Learned estimates of DFT results:

ML-r²SCAN+rVV10 run on N8H8B2F4 (P21/c, #14) finished: universal elastic anisotropy index = 3
ML-r2SCAN meta-GGA run on Rh3Pt2PdSn3Th3 (F222, #22) finished: interband ε2 at 1.25 eV = 24